Estimates, from a fitted model

For each compound: ML-estimated band gap [electron-volts]; ML-estimated high-frequency dielectric constant; ML-estimated enthalpy of formation ΔH_f [eV/atom]; ML-estimated shear modulus μ [GPa]
InP0.82Sb0.18: 0.93 11 -0.29 30.7
LiCs3GaSe4: 2.74 4.0 -1.31 8.7
Eu3Bi5P6I2O32: 2.77 3.8 -2.27 36.3
RbLuTe0.5S1.5: 3.16 5.0 -1.93 26.5
Pd0.084C0.5346Ge0.3564N0.025: 1.69 7.0 0.29 57
Ce4Cu2NiSn3S14: 1.44 7.9 -1.32 28.4
La3LiSnS7: 2.56 5.9 -1.90 27.0
SmAs2YO8: 5.44 3.4 -2.69 55